# Surrogate-model predictions for possibly hypothetical materials

Within ML-hybrid DFT (HSE06), rhombohedral BiO3Pb (space group R3, No. 146) is found to have a high-frequency polarizability α_∞ of 11.8 Å³ per formula unit.
triclinic sodium bismuth tungstate (space group P-1, No. 2) was studied in ML-hybrid DFT (HSE06), where its high-frequency polarizability α_∞ equals 20.0 Å³ per formula unit.
Within ML-r²SCAN+U and HSE06, MoZn2O4 (space group Imma) is found to have a high-frequency polarizability α_∞ of 10.9 Å³ per formula unit.
rhombohedral magnesium tin nitride (space group R-3m, No. 166) was studied in ML-hybrid DFT (HSE06), where its high-frequency polarizability α_∞ equals 6.44 Å³ per formula unit.